## interface between platinum dialuminide and O-terminated diamond (111)
ML-r2SCAN results
interface energy: -5.94 J/m²

## Sr2Cu3O4Br2 (I4/mmm, #139)
ML-PBEsol+U results
remark: without LO-TO splitting
highest zone-center phonon frequency: 580 cm⁻¹

## Fm-3m lithium fluoride (100) on a Pa-3 palladium diantimonide (100) substrate
ML-r2SCAN+rVV10 results
remark: this method failed a lab check
work of separation: 0.27 J/m²

## iron (110)–ML tin monoxide interface
ML-r2SCAN+rVV10 with HSE06 band edges results
remark: this method failed a lab check
electron barrier: 1.66 eV